crystal, symmetry, case, functional, remark, result
trigonal SnSrTeO6, P312, F_O defect, ML-r2SCAN with HSE06 band edges, further charges may be stable, transition level above valence band (0/-1) 3.62 eV
Au2Bi/aluminum nitride (000-1) contact, -, -, ML-r2SCAN with HSE06 band edges, this method failed a lab check, electron barrier 3.52 eV
cobalt (0001) on silica (111) (α-cristobalite structure), -, -, ML-r2SCAN+rVV10, this method failed a lab check, work of separation 0.83 J/m²
a-Zn0.6Zr0.4O1.4–molybdenum ditelluride monolayer interface, -, -, ML-r2SCAN with hybrid band edges, a learned potential made the glass; this method failed a lab check, electron barrier 1.18 eV
triclinic GeH8N4O4S, P-1, -, ML-r2SCAN+rVV10, -, hole mass 7.6 m_e
tetragonal Sn2NiCo2, P4/mbm, -, ML-r²SCAN, -, plasma frequency 2.80 eV
Se0.68As0.24Sb0.08 glass, -, -, an ML model of a learned potential, -, density 4.45 g/cm³
Li0.72Si0.2Sr0.08O0.84 glass, -, -, ML-r2SCAN+rVV10, a learned potential made the glass, Young's modulus 73 GPa
monoclinic AlIn2AsP2, P2, "In_i defect, at the allowed chemical potentials that minimize its formation energy", ML-r2SCAN+rVV10 with HSE06 band edges, further charges may be stable, formation energy with Fermi level in mid gap 3.02 eV
S0.89Si0.06Sb0.05 glass, -, -, ML-r2SCAN+D3, a learned potential made the glass, formation energy -0.08 eV/atom
SrCaOx glass (Sr:Ca = 96:4), -, -, ML-r2SCAN+rVV10, a learned potential made the glass, density 4.30 g/cm³
La0.45Ga0.29Al0.19Y0.07Ox glass, -, -, ML-r²SCAN, a learned potential made the glass, formation energy -3.16 eV/atom